Estimated by a model fitted to DFT

- monoclinic MoO$_{2}$(010)/tetragonal PbClF(001) stack: estimated r2SCAN+rVV10 (remark: this method failed a lab check: work of separation) work per unit area to separate the interface into two free surfaces 0.33 J m-2
- orthorhombic TiGe$_{2}$(111)/tetragonal SrS$_{2}$(100) stack: estimated r2SCAN+rVV10 (remark: this method failed a lab check: work of separation) work per unit area to separate the interface into two free surfaces 0.83 J m-2
- cubic TiC(100)/hexagonal TiB$_{2}$(0001) stack: estimated r2SCAN+rVV10 work per unit area to separate the interface into two free surfaces 4.87 J m-2
- cubic PtAl(100)/cubic AlAs(100) stack: estimated r2SCAN+rVV10 (remark: this method failed a lab check: work of separation) work per unit area to separate the interface into two free surfaces 1.69 J m-2
- CaCu5-type YCo$_{5}$(0001)/PbFCl-type BaHCl(001) stack: estimated r2SCAN+rVV10 (remark: this method failed a lab check: work of separation) work per unit area to separate the interface into two free surfaces 0.73 J m-2
- bcc Nb(100)/hexagonal Zn(10$\bar{1}$0) stack: estimated r2SCAN+rVV10 work per unit area to separate the interface into two free surfaces 3.13 J m-2
- β-PbF$_{2}$(110)/zinc-blende BeTe(110) stack: estimated r2SCAN+rVV10 work per unit area to separate the interface into two free surfaces 1.21 J m-2
- Cu(001) coating on fluorite-structured CeO$_{2}$(111): estimated r2SCAN+rVV10 (remark: this method failed a lab check: a work of adhesion's change between two substrates) reversible work per unit area to separate the interface into two free surfaces 1.46 J m-2
- cubic ZrN(100)/tetragonal NbP(001) stack: estimated r2SCAN+rVV10 work per unit area to separate the interface into two free surfaces 5.12 J m-2
- tetragonal CoPt(001)/trigonal Ti$_{2}$O(01$\bar{1}$1) stack: estimated r2SCAN+rVV10 work per unit area to separate the interface into two free surfaces 4.14 J m-2
- Cmcm CaSO4(010) on Fm-3m SrO(100): estimated r2SCAN+rVV10 work per unit area to separate the interface into two free surfaces 0.6 J m-2
- hexagonal V$_{2}$AlC(0001)/hexagonal Ti(10$\bar{1}$0) stack: estimated r2SCAN+rVV10 work per unit area to separate the interface into two free surfaces 4.92 J m-2
- C15 ScNi$_{2}$(110)/B2 PrMg(110) stack: estimated r2SCAN+rVV10 work per unit area to separate the interface into two free surfaces 3 J m-2
- P6₃/mmc BaNiO₃(101̄0) on a Pnma LaCrO₃(110) substrate: estimated r2SCAN+rVV10 work per unit area to separate the interface into two free surfaces 1.24 J m-2
- monoclinic Hf$_{2}$Te(100)/orthorhombic NiSi(001) stack: estimated r2SCAN+rVV10 work per unit area to separate the interface into two free surfaces 2.2 J m-2
- antifluorite Na$_{2}$O(111)/orthorhombic Y$_{3}$TaO$_{7}$(110) stack: estimated r2SCAN+rVV10 work per unit area to separate the interface into two free surfaces 0.95 J m-2